Machine-learning estimates, not calculations

| formula | system | functional | association energy (Nb_Hf[1+] + Ta_Hf[1+] ⇌ (Nb_Hf–Ta_Hf)[2+], energy cost of separating the pair) [eV] |
|---|---|---|---|
| monoclinic hafnia | Ta–Nb complex (TaHf–NbHf) | surrogate HSE | -0.15 |